Estimated by a model fitted to DFT

{"compound": "monoclinic Ga2O3", "system": "As_O-Hf_Ga complex", "method": "surrogate HSE06", "neutral complex dissociation energy [eV]": 1.75}
{"compound": "ZrN", "system": "Re substituting Zr and migrating via a Zr vacancy, rock-salt", "method": "ML-r2SCAN", "rate-limiting migration barrier [eV]": 3.97}
{"compound": "4H-SiC", "space_group": "P63mc", "system": "Si_C-Cu_i pair", "method": "surrogate HSE06", "remark": "shallow levels aren't counted", "transition level below conduction band (+2/+1) [eV]": 3.09}
{"compound": "wurtzite ZnO", "system": "La_Zn-Sr_Zn pair", "method": "surrogate HSE06", "charge-conserving binding energy for La_Zn(+1) + Sr_Zn(0) → La_Zn–Sr_Zn(+1) [eV]": -0.01}
{"compound": "zinc-blende GaAs", "system": "substitutional magnesium on the gallium sublattice paired with a manganese atom occupying a gallium site", "method": "ML-predicted HSE06", "binding energy of the pair in charge state -2 [eV]": -0.25}
{"compound": "Si-I", "system": "complex of one Fe atom in an interstitial position and the Pt-on-Si substitution at nearest-neighbour separation", "method": "estimated HSE06", "remark": "shallow levels aren't counted", "+1/0 transition level relative to the CBM (downward) [eV]": 0.68}
{"compound": "β-Si3N4", "system": "Te atom occupying a N site beside In substituting for Si", "method": "ML-predicted HSE06", "neutral-state association energy [eV]": 5.31}
{"compound": "diamond (C)", "system": "In on C's site next to interstitial Cl", "method": "surrogate HSE06", "fixed-charge binding energy (q = -1) [eV]": 0.96}
{"compound": "fluorite CaF2", "system": "complex of Ga on the F site and Nb in place of one Ca atom", "method": "estimated HSE06", "remark": "shallow levels aren't counted", "E(+1/0) − E_VBM [eV]": 5.36}
{"compound": "zinc-blende GaP", "system": "Ag_Ga-Cd_Ga complex", "method": "ML-HSE06", "binding energy for E_F pinned at mid-gap [eV]": -0.48}
{"compound": "wurtzite BeO", "system": "Y in place of one Be atom paired with a F interstitial", "method": "ML-estimated HSE06", "remark": "shallow levels aren't counted", "transition level above valence band (-2/-4) [eV]": 9.37}
{"compound": "2H-WS2", "space_group": "P63/mmc", "system": "Ag-on-W substitution paired with interstitial N at nearest-neighbour distance", "method": "ML-estimated HSE06", "stabilization energy of the pair in Ag_W(-1) + N_i(0) → Ag_W–N_i(-1) [eV]": 1.16}
{"compound": "bixbyite Y2O3", "system": "substitutional As on the Y sublattice paired with interstitial N", "method": "ML-HSE06", "E_B (neutral) [eV]": 1.62}
{"compound": "2H-AlN", "system": "complex of Li substituting for Al and one Te atom in place of a host N atom at nearest-neighbour separation", "method": "ML-HSE06", "energy lowering upon pairing, Li_Al(-2) + Te_N(+1) → Li_Al–Te_N(-1) [eV]": 2.24}
{"compound": "θ-Al2O3", "system": "Cu substituting for Al immediately neighbouring the Nb-on-Al substitution", "method": "ML-HSE06", "remark": "shallow levels aren't counted", "depth of the -1/-2 level below the CBM [eV]": 1.13}
{"compound": "SiGe", "space_group": "F-43m", "system": "Sn interstitial carrying total charge +1, ordered zinc-blende", "method": "ML-predicted r2SCAN", "migration barrier [eV]": 1.44}
{"compound": "HfZrO4", "space_group": "Pc", "system": "migration of interstitial Ba, ordered ferroelectric, charge +2", "method": "ML-predicted r2SCAN", "migration barrier [eV]": 1.87}
{"compound": "zinc-blende BAs", "system": "first-neighbour pair formed by the Cu_i defect and a single Li atom replacing B", "method": "surrogate HSE06", "pair binding energy (Li_B(-1) + Cu_i(+1) → Li_B–Cu_i(0)) [eV]": 1.27}
{"compound": "rutile TiO2", "space_group": "P42/mnm", "system": "I on O's site next to Y on Ti's site", "method": "ML-HSE06", "remark": "shallow levels aren't counted", "transition level above valence band (+2/0) [eV]": 0.72}
{"compound": "GaSb", "space_group": "F-43m", "system": "vacancy-mediated Re diffusion, zinc-blende, on Ga's site, paired with a vacancy of Ga, charge +2", "method": "ML-estimated HSE06", "migration energy [eV]": 1.97}
{"compound": "zircon, ZrSiO4", "system": "As on Si's site next to B on Si's site", "method": "ML-HSE06", "binding energy with the Fermi level at mid-gap [eV]": 0.37}
{"compound": "monoclinic HfO2", "space_group": "P21/c", "system": "complex of substitutional As on the Hf sublattice and Fe substituting for Hf", "method": "surrogate HSE06", "binding energy (positive if they attract) (As_Hf(+1) + Fe_Hf(0) → As_Hf–Fe_Hf(+1)) [eV]": 0.23}
{"compound": "bulk 2H-MoS2", "system": "nearest-neighbour configuration of one Zr atom in place of a host Mo atom and the N interstitial", "method": "surrogate HSE06", "neutral complex dissociation energy [eV]": 1.94}
{"compound": "cubic BN", "system": "Lu on the B sublattice in the first coordination shell of substitutional Hf on the B site", "method": "ML-HSE06", "remark": "shallow levels aren't counted", "ε(0/-1) above the valence band maximum [eV]": 5.06}
{"compound": "Y3Al5O12", "system": "interstitially diffusing Ge in charge state +4, garnet", "method": "estimated r2SCAN", "rate-limiting migration barrier [eV]": 1.35}
{"compound": "wurtzite GaN", "system": "vacant N site adjacent to an extra Cu atom between lattice sites", "method": "ML-estimated HSE06", "remark": "shallow levels aren't counted", "transition level above valence band (+2/+1) [eV]": 2.26}
{"compound": "α-quartz SiO2", "space_group": "P3221", "system": "Si_O-Li_i complex", "method": "ML-estimated HSE06", "binding energy of the pair in charge state +2 [eV]": -0.27}
{"compound": "YF3", "system": "Co_i in the +1 charge state, orthorhombic", "method": "ML-HSE06", "migration energy [eV]": 1.32}
{"compound": "diamond-cubic Ge", "space_group": "Fd-3m", "system": "Sb substituting for Ge and a single B atom replacing Ge on neighbouring sites", "method": "ML-predicted HSE06", "binding energy at E_F = mid-gap [eV]": 0.34}
{"compound": "hexagonal La2O3", "space_group": "P-3m1", "system": "Li_i defect and the Al-on-La substitution on neighbouring sites", "method": "ML-HSE06", "energy lowering upon pairing, Al_La(-1) + Li_i(+1) → Al_La–Li_i(0) [eV]": 0.6}
{"compound": "ZrO2", "system": "substitutional Si on the Zr sublattice diffusing with a Zr vacancy with charge -4, tetragonal", "method": "surrogate HSE06", "migration energy [eV]": 3.58}
{"compound": "hexagonal GeO2", "system": "Hf on Ge's site next to Mg on Ge's site", "method": "estimated HSE06", "remark": "shallow levels aren't counted", "transition level below conduction band (-1/-2) [eV]": 2.27}